Approximate values from a learned model:

[ML-r2SCAN+rVV10] Cd1 Li2 S4 Sn1 (space group C222_1, #20), (Li_Sn + Sn_Li) defect complex, charge: 0: formation energy of a close antisite pair = 1.93 eV
[ML-DFT (r2SCAN)] Co1 Mg1 N4 Zr2 (space group Imma, #74), (Mg_Zr + Zr_Mg) defect complex, charge: 0: formation energy of a close antisite pair = -0.30 eV
[ML-r2SCAN+rVV10] As2 Sb1 Y3 (space group Immm, #71), (As_Y + Y_As) defect complex, charge: 0: formation energy of a close antisite pair = 8.85 eV
[ML-DFT (r2SCAN)] Ba3 Ga3 Mn2 Si5 (space group Imm2, #44), (Si_Mn + Mn_Si) defect complex, charge: 0: formation energy of a close antisite pair = 1.02 eV
[ML-DFT (r2SCAN)] PaZrMoO6 (space group P-31c), Mo and Pa on each other's sites, charge: 0: formation energy of a close antisite pair = 0.98 eV
[ML-DFT (r2SCAN)] Ga3 N4 Sc1 (space group Cm, #8), (Ga_Sc + Sc_Ga) defect complex, charge: 0: formation energy of a close antisite pair = -0.62 eV
[ML-r2SCAN+rVV10] Be2 Ge1 Sb4 Sn1 (space group I-4, #82), (Sn_Ge + Ge_Sn) defect complex, charge: 0: formation energy of a close antisite pair = -0.04 eV
[ML-DFT (r2SCAN)] Ba1 In4 Ni1 (space group Cmcm, #63), (In_Ni + Ni_In) defect complex, charge: 0: formation energy of a close antisite pair = 1.37 eV
[ML-DFT (r2SCAN)] InThO4 (space group P2/c), In and Th on each other's sites, charge: 0: formation energy of a close antisite pair = 1.18 eV
[ML-DFT (r2SCAN)] YMgGa (space group P-62m), Ga and Y on each other's sites, charge: 0: formation energy of a close antisite pair = 3.67 eV
[ML-DFT (r2SCAN)] Ca1 Th31 (space group Pm-3m, #221), (Ca_Th + Th_Ca) defect complex, charge: 0: formation energy of a close antisite pair = -0.27 eV
[ML-DFT (r2SCAN)] Ga1 Li1 Rh1 V1 (space group F-43m, #216), interchange of one V atom and one Rh atom, charge: 0: formation energy of a close antisite pair = 1.41 eV